{"formula": "Gd₂HfO₄Te", "sg": "#57", "xc": "ML-r2SCAN", "estimated direct band gap deformation potential ∂Eg,dir/∂ln V [eV]": -2.12}